* orthorhombic As2 Cu1 Mg1 Rh1 in Fmm2, orthorhombic: ML-r²SCAN single-crystal elastic constant C13 85 GPa
* monoclinic Cr1 O6 Te1 V1 in C2/c, monoclinic: ML-r2SCAN+U single-crystal elastic constant C13 120 GPa
* triclinic Au1 Bi1 W5 in P1, triclinic: ML-r²SCAN single-crystal elastic constant C13 78 GPa
* tetragonal Hf2 Pd2 Zr1 in P4/mbm, tetragonal: ML-r²SCAN single-crystal elastic constant C13 118 GPa
* orthorhombic Al1 Ni6 Zn5 in Immm, orthorhombic: ML-r²SCAN single-crystal elastic constant C13 136 GPa
* monoclinic As1 F1 O4 V1 in C2/m, monoclinic: ML-r2SCAN+U single-crystal elastic constant C13 47 GPa
* monoclinic Al4 Ga2 Hf3 in C2/m, monoclinic: ML-r²SCAN single-crystal elastic constant C13 54 GPa
* orthorhombic C2 Ta1 Y1 in Amm2, orthorhombic: ML-r²SCAN single-crystal elastic constant C13 98 GPa
* rhombohedral In1 Mg1 Pt4 Sc2 in R-3m, rhombohedral: ML-r²SCAN single-crystal elastic constant C13 102 GPa
* HfGe in Cmcm: ML-r²SCAN single-crystal elastic constant C13 101 GPa
* trigonal P2 Sr1 Ti1 Zn2 in P-3m1, trigonal: ML-r²SCAN single-crystal elastic constant C13 40 GPa
* rhombohedral Ba2 Hf7 O16 in R-3, rhombohedral: ML-r²SCAN single-crystal elastic constant C13 128 GPa